ML-r2SCAN+rVV10 with HSE06 band edges predicts that a film of Mo2B(001) on BiI3(01-12) (remark: this method failed a lab check) has an electron barrier of 0.5 eV.